The numbers that follow are not calculations or measurements: all are machine-learned estimates of what the specified method would give. Some random noise has been added.

Method: ML-r²SCAN; property: bulk-to-interface transfer energy (dopant energy at the best interface site minus that in the semiconductor); structure: the In-on-Ge substitution at the interface of Ge(110) with an overlayer of Tl (remark: an idealized interface); value: -0.2 eV.
For the Ru_i defect where Er meets Si(110) (remark: an idealized interface), the segregation energy (best interface site versus semiconductor bulk, negative values favour pile-up) expected from ML-r²SCAN is about -2.7 eV.
The ML-r²SCAN functional places the dopant segregation energy (best interface site relative to the semiconductor interior, negative if the interface is preferred) for As occupying one Ge site at the interface of Ge(110) with an overlayer of Ti5Si3 (remark: an idealized interface) at about -1.4 eV.
Within ML-r²SCAN, the energy of segregation (dopant at the optimal interface site minus dopant in the semiconductor) for a single Nb interstitial at the SiGe(110) face beneath a layer of V3Ge (relaxed from COD 1538974) (remark: an idealized interface) comes to -2.57 eV.
If ML-r²SCAN is used for an interface between Ru (hcp) and SiGe(001) containing Bi on a host lattice site (remark: an idealized interface), the resulting interfacial dopant segregation energy is -0.5 eV.
For a system consisting of a substitutional Ga atom at the junction of a-Al0.6Si0.4O1.7 and Si(001) (remark: an idealized interface; a learned potential made the glass), the ML-r²SCAN solute segregation energy (energy with the dopant at its preferred interface site less that with it in the semiconductor) is 0.4 eV.
Method: ML-r²SCAN; property: best-site segregation energy (interface minus semiconductor interior); structure: the Zr3Au (relaxed from COD 1510331)/Si(110) heterointerface hosting the Zn_i defect (remark: an idealized interface); value: -1.9 eV.
According to ML-r²SCAN, the solute segregation energy (energy with the dopant at its preferred interface site less that with it in the semiconductor) for a single Sb atom replacing Si at the interface that Si(111) forms with K (remark: an idealized interface) equals about -1.6 eV.
If ML-r²SCAN is used for TaGe2 on Si(001) with C at an interstitial site at the interface (remark: an idealized interface), the resulting dopant segregation energy (positive if the dopant prefers the semiconductor interior to every interface site) is about -2.5 eV.
Turning to the Hf_i defect located at the SiGe(110)/RhGe boundary (remark: an idealized interface), the ML-r²SCAN segregation energy per dopant atom amounts to about -3.2 eV.
This section concerns FeB4 (relaxed from COD 1512396) on Si(110) with the Be_Si substitutional defect at the interface (remark: an idealized interface), whose segregation energy in ML-r²SCAN is -2.1 eV.
According to ML-r²SCAN, the interface segregation energy (lowest-energy interface site minus semiconductor bulk site) for Re (hcp) on Si(001) with Zr at an interstitial site at the interface (remark: an idealized interface) equals -3.3 eV.
Our ML-r²SCAN estimate of the minimum segregation energy (interface minus semiconductor interior, at the most favourable site) for the a-Y0.8Sr0.2O1.4/Si(001) interface with one B atom in place of a host Si atom (remark: an idealized interface; a learned potential made the glass) is -0.5 eV.
ML-r²SCAN interfacial segregation energy for an extra Zr atom between lattice sites placed at the VN-on-Si(110) interface (remark: an idealized interface): -2.2 eV.
At the ML-r²SCAN level, the dopant segregation energy (positive if the dopant prefers the semiconductor interior to every interface site) for an interstitial Ta atom sitting between the Ti2N film and the Ge(111) surface (remark: an idealized interface) is -2.95 eV.
The ML-r²SCAN result for the segregation energy (energy change on moving the dopant from inside the semiconductor to its most stable interface site) of a single Nb interstitial at the a-ErLaO3/Si(001) interface (remark: an idealized interface; a learned potential made the glass) is -7.46 eV.
ML-r²SCAN | an interface between FeGe and Ge(001) containing the Li interstitial (remark: an idealized interface) | segregation energy (dopant energy at the best interface site minus that inside the semiconductor) | about -0.91 eV
For Zn on a host lattice site placed at the NbGe2-on-Si(001) interface (remark: an idealized interface), the segregation energy expected from ML-r²SCAN is about -1.9 eV.
